Predictions of a model fitted to DFT for possibly hypothetical materials.

[ML-r²SCAN] Al2O3 with a Zr metal gate, with 4.5 O/nm² at the interface (remark: a learned potential made the glass; this method failed a lab check): effective workfunction Φ_eff = 3.64 eV